Estimates, from a fitted model

Table. ML-estimated average atomic volume [Å³].
As2CaO8U: 14.00
F10H2Np22O2U3: 19.73
Cl16Co2Np3O9: 23.5
Fe2O6U: 11.74
K2O12Ti4U: 13.76
P2RbS7Th: 25.9
NaNpSc5O11F: 12.09
GaU2: 20.8
UHf6P6: 18.04
Th2MnH18C6O8: 9.60
Al3MgPt5SiTh3: 19.15
FeO10Th2: 15.70
K2Na4O6U: 15.79
Ba8S18Th3Zn3: 26.1
PuS2 (plutonium disulfide) (Fm-3m, no. 225): 20.7
Br2CrCs2O12U: 18.58
Se4Th3: 25.7
Na2UCO6: 13.70
BN2UZr9: 18.66
Br12Pu: 34.5
CsP3S12U2: 26.4
Ho2In2U: 27.1
F19Sr3Th3Tl: 14.93
Cu3O23P6SU: 13.13